ML estimates for materials that may not exist

ML-r²SCAN+rVV10 run on amorphous HfO1.29N0.48 (remark: a learned potential made the glass) finished: Young's modulus = 163 GPa
ML-r²SCAN+rVV10 run on amorphous Hf44Ga30Zn26 oxide (remark: a learned potential made the glass) finished: Young's modulus = 121 GPa
ML-r²SCAN+rVV10 run on amorphous Si0.65Al0.25B0.1O1.2N0.42 (remark: a learned potential made the glass) finished: Young's modulus = 114 GPa
ML-r²SCAN+rVV10 run on amorphous Si0.71La0.29O1.03N0.55 (remark: a learned potential made the glass) finished: Young's modulus = 104 GPa
ML-r²SCAN run on Fe80Zr20 glass (remark: a learned potential made the glass; the modulus is about 15% above a fully relaxed glass's) finished: Young's modulus = 121 GPa
ML-r²SCAN run on Ni68W21B11 glass (remark: a learned potential made the glass; the modulus is about 15% above a fully relaxed glass's) finished: Young's modulus = 159 GPa
ML-r²SCAN+rVV10 run on amorphous SiO2-Al2O3-ZrO2-Bi2O3 (molar ratio 73.1:12.6:12.6:1.7) (remark: a learned potential made the glass) finished: Young's modulus = 73 GPa
ML-r²SCAN+rVV10 run on amorphous SiO2-P2O5-Al2O3 (molar ratio 86.4:9.1:4.5) (remark: a learned potential made the glass) finished: Young's modulus = 65 GPa
ML-r²SCAN+rVV10 run on amorphous As48Ge26Se26 (remark: a learned potential made the glass) finished: Young's modulus = 31 GPa
ML-r²SCAN+rVV10 run on amorphous Zr0.52Ti0.48O0.78N0.81 (remark: a learned potential made the glass) finished: Young's modulus = 155 GPa
ML-r²SCAN+rVV10 run on amorphous SiO2-TiO2-B2O3 (molar ratio 86.5:9.4:4.2) (remark: a learned potential made the glass) finished: Young's modulus = 59 GPa
ML-r²SCAN+rVV10 run on amorphous Te78Ag11P7Ge4 (remark: a learned potential made the glass) finished: Young's modulus = 25 GPa
ML-r²SCAN+rVV10 run on amorphous As67Ge23Pb10 oxide (remark: a learned potential made the glass) finished: Young's modulus = 44 GPa
ML-r²SCAN run on amorphous Co83Cu17 (remark: a learned potential made the glass; the modulus is about 15% above a fully relaxed glass's) finished: Young's modulus = 144 GPa
ML-r²SCAN+rVV10 run on amorphous B12N29Si59 (2.763 g/cm3) (remark: a learned potential made the glass) finished: Young's modulus = 179 GPa
ML-r²SCAN+rVV10 run on amorphous ZnO-SiO2-TiO2-Al2O3 (molar ratio 49.5:30.5:14.7:5.3) (remark: a learned potential made the glass) finished: Young's modulus = 89 GPa
ML-r²SCAN+rVV10 run on amorphous HfO2-B2O3-Ta2O5 (molar ratio 73.4:17.1:9.5) (remark: a learned potential made the glass) finished: Young's modulus = 114 GPa
ML-r²SCAN+rVV10 run on amorphous SiO2-La2O3-ZrO2 (molar ratio 52.5:25:22.5) (remark: a learned potential made the glass) finished: Young's modulus = 84 GPa
ML-r²SCAN+rVV10 run on amorphous TeO2-ZrO2-GeO2 (43 mol% ZrO2 and 6 mol% GeO2, balance TeO2) (remark: a learned potential made the glass) finished: Young's modulus = 64 GPa
ML-r²SCAN+rVV10 run on amorphous S91As9 (remark: a learned potential made the glass) finished: Young's modulus = 11 GPa
ML-r²SCAN+rVV10 run on amorphous Se58Si32As10 (remark: a learned potential made the glass) finished: Young's modulus = 14 GPa
ML-r²SCAN+rVV10 run on amorphous Y2O3-Ta2O5-La2O3 (molar ratio 92:5:3) (remark: a learned potential made the glass) finished: Young's modulus = 111 GPa
ML-r²SCAN+rVV10 run on amorphous Ge0.81B0.19O1.58N0.22 (remark: a learned potential made the glass) finished: Young's modulus = 51 GPa
ML-r²SCAN+rVV10 run on amorphous Ga26Sb13Se61 (remark: a learned potential made the glass) finished: Young's modulus = 27 GPa